Properties predicted by machine learning (not simulated directly)

compound, symmetry, case, method, remark, result
NaGaSi2O6, C2/c, "Ga on Na's site, in the growth that favours it most", ML-r2SCAN with HSE06 band edges, further charges may be stable, formation energy ΔEf with the Fermi level at the center of the bandgap 1.29 eV
glassy (SiO2)0.928(K2O)0.031(ZrO2)0.041, -, -, ML-r2SCAN with HSE06's shift, a learned potential made the glass; this method failed a lab check, predicted optical band gap (Tauc) 6.37 eV
orthorhombic Ta3N5(110) grown on cubic RuSi(110), -, -, ML-r2SCAN+rVV10 with HSE06 band edges, -, valence-band edge of Ta3N5 above that of RuSi -1.73 eV
glassy (TiO2)0.537(Nb2O5)0.22(ZrO2)0.244, -, -, ML-DFT (r2SCAN), a learned potential made the glass, static relative permittivity εr 26.7
CaIrPt, Imma, -, ML-DFT (r2SCAN), -, intraband plasma frequency 4.35 eV
Ta2WTe6, C2/m, -, ML-r2SCAN+rVV10, -, bulk modulus B0 37.2 GPa
C16H18N2O9, P1, -, ML-r2SCAN+rVV10, -, conduction-band effective mass 9.1 m₀
C14H8Br2, P21, -, ML-r2SCAN+rVV10, -, enthalpy of formation 0.09 eV atom⁻¹